ML estimates

[ML-r²SCAN, from the Fermi surface] C2GaGeTa4 (P-6m2): average unscreened plasma frequency = 4.62 eV